1. V2C(110) with a W(110) overlayer: ML-r²SCAN+rVV10 (remark: this method failed a lab check) work of separation 4.92 J m-2
2. TiAl(101) on Ti-ended TiB2(0001) (aluminium diboride structure): ML-r²SCAN+rVV10 (remark: this method failed a lab check) work of separation 4.39 J m-2
3. brookite-type TiO2(110) with a K(110) overlayer: ML-r²SCAN+rVV10 (remark: this method failed a lab check) work of separation 1.18 J m-2
4. Mo2C(111) with a Co(0001) overlayer: ML-r²SCAN+rVV10 (remark: this method failed a lab check) work of separation 3.70 J m-2
5. HfSi2(101) with an Ir(111) overlayer: ML-r²SCAN+rVV10 (remark: this method failed a lab check) work of separation 4.47 J m-2
6. Ni(111) on MoB2(10−14) (rhombohedral MoB2 structure): ML-r²SCAN+rVV10 (remark: this method failed a lab check) work of separation 4.02 J m-2
7. BaO(001) with an Ag(001) overlayer: ML-r²SCAN+rVV10 (remark: this method failed a lab check) work of separation 0.67 J m-2
8. VSi-ended V3Si(001) with a Cd(0001) overlayer: ML-r²SCAN+rVV10 (remark: this method failed a lab check) work of separation 2.22 J m-2
9. Mo2N(001) with a Sc(0001) overlayer: ML-r²SCAN+rVV10 (remark: this method failed a lab check) work of separation 3.93 J m-2
10. NbN(110) with a Nb(110) overlayer: ML-r²SCAN+rVV10 (remark: this method failed a lab check) work of separation 4.22 J m-2
11. PtCoO2(11−20) with a V(110) overlayer: ML-r²SCAN+rVV10 (remark: this method failed a lab check) work of separation 4.83 J m-2
12. TaN-ended Ta2N(−12−11) with a CuPd(110) overlayer: ML-r²SCAN+rVV10 (remark: this method failed a lab check) work of separation 3.91 J m-2